Approximate values from a learned model

Calculations on Mn3Si5 (Im-3m) with ML-r²SCAN yield a Debye characteristic temperature of 715 K. Calculations on Ba3SbY2 (P-62m) with ML-r²SCAN+rVV10 yield a Debye characteristic temperature of 158 K. With ML-r²SCAN, we obtain for Y15Co6Bi (I4/m) a Debye characteristic temperature of 244 K. Calculations on BeAl20Pt12W3Au4 (P4/mmm) with ML-r²SCAN yield a Debye characteristic temperature of 312 K. Calculations on Sc3IrGa3Ge2 (P-62m) with ML-r²SCAN yield a Debye characteristic temperature of 405 K. With ML-r²SCAN, we obtain for Y3Ni4Pd4 (Immm) a Debye characteristic temperature of 299 K. Calculations on ScPt2Zn (Cmcm) with ML-r²SCAN yield a Debye characteristic temperature of 277 K. With ML-r²SCAN+U, we obtain for BaNiFe4O8 (C2/m) a Debye characteristic temperature of 501 K. Calculations on Y4CoNi8Rh7 (P42/mcm) with ML-r²SCAN yield a Debye characteristic temperature of 371 K. With ML-r²SCAN, we obtain for BaGeN2 (Cmce) a Debye characteristic temperature of 305 K. With ML-r²SCAN+U, we obtain for Ru3VSb2(PO4)6 (R3) a Debye characteristic temperature of 444 K. With ML-r²SCAN, we obtain for SrPt4Al6 (P4/mbm) a Debye characteristic temperature of 304 K. Calculations on Ca2Mg2Pd3Pt3Rh12 (P1) with ML-r²SCAN yield a Debye characteristic temperature of 346 K. Calculations on SrSc2In2 (P4/mbm) with ML-r²SCAN+rVV10 yield a Debye characteristic temperature of 264 K. With ML-r²SCAN, we obtain for Sc3CrIr2 (Cmmm) a Debye characteristic temperature of 344 K. With ML-r²SCAN, we obtain for Sc7Rh2S2 (Imm2) a Debye characteristic temperature of 379 K. With ML-r²SCAN+rVV10, we obtain for Sr3RhBi (C2/m) a Debye characteristic temperature of 156 K. With ML-r²SCAN+rVV10, we obtain for CdPH5C3NO2 (P212121) a Debye characteristic temperature of 325 K. With ML-r²SCAN, we obtain for Eu3Mn4Mo2Rh6 (Cm) a Debye characteristic temperature of 278 K. Calculations on KWO(P2O7) (R3) with ML-r²SCAN+U yield a Debye characteristic temperature of 343 K. Calculations on CrTe2Br6 (P-1) with ML-r²SCAN+rVV10 yield a Debye characteristic temperature of 129 K. Calculations on La6Hf2Zn4P9Ir13 (P-4m2) with ML-r²SCAN yield a Debye characteristic temperature of 312 K. With ML-r²SCAN, we obtain for Ca8Ga2Sn (C2/m) a Debye characteristic temperature of 264 K. With ML-r²SCAN, we obtain for Li2Ti2ZnCr (P4/mcc) a Debye characteristic temperature of 408 K. With ML-r²SCAN, we obtain for Hf3Zr3NiTe2 (P-62m) a Debye characteristic temperature of 317 K. Calculations on Y3PS2 (Immm) with ML-r²SCAN+rVV10 yield a Debye characteristic temperature of 427 K. Calculations on Sr2CaBiAs (Cmc21) with ML-r²SCAN+rVV10 yield a Debye characteristic temperature of 212 K. Calculations on ZnAg3Al2 (Cmmm) with ML-r²SCAN yield a Debye characteristic temperature of 268 K. Calculations on KBaCa2UClO6 (Pm) with ML-r²SCAN yield a Debye characteristic temperature of 336 K. With ML-r²SCAN+U, we obtain for Mg2MnSbO6 (P-1) a Debye characteristic temperature of 624 K. With ML-r²SCAN, we obtain for Sc2ZrCoCu2Al3 (Amm2) a Debye characteristic temperature of 414 K. With ML-r²SCAN, we obtain for Ba8RhGa5 (I-4) a Debye characteristic temperature of 130 K.